Estimates from a network trained on simulations for known or invented materials:

Sr2Si4Zn3Ga [P-4m2]; ML-r²SCAN; universal anisotropy index A^U 0.4
trigonal lithium hexafluoroplatinate(IV) [No. 150]; ML-r²SCAN; hydrostatic piezoelectric strain coefficient (magnitude) 0.0 pC/N